Surrogate-model predictions

With ML-predicted r2SCAN+rVV10, we obtain for Pnma Co2Si(100)/P-421m AgYTe2(001) (remark: this method failed a lab check: work of separation) an ideal work of separation of 1.93 J/m^2.

With ML-predicted r2SCAN+rVV10, we obtain for I41/amd WB(001)/P42/nmc ZrO2(001) (remark: this method failed a lab check: work of separation) an ideal work of separation of 1.65 J/m^2.

Calculations on Fd-3m LaNi2(100)/Fd-3m Bi2Ir2O7(111) with ML-predicted r2SCAN+rVV10 yield an ideal work of separation of 3.44 J/m^2.

With ML-predicted r2SCAN+rVV10, we obtain for I4/mcm W5Si3(100)/Im-3m W(100) an ideal work of separation of 3.87 J/m^2.